{"formula": "In₀.₁₈₇₅Al₀.₅Ga₀.₃₁₂₅P/GaP heterojunction, (110) orientation, at the in-plane lattice constant of GaAs", "xc": "ML-HSE06 with spin–orbit coupling", "remark": "this method failed a lab check", "valence band lineup (In₀.₁₈₇₅Al₀.₅Ga₀.₃₁₂₅P measured from GaP) [eV]": -0.34}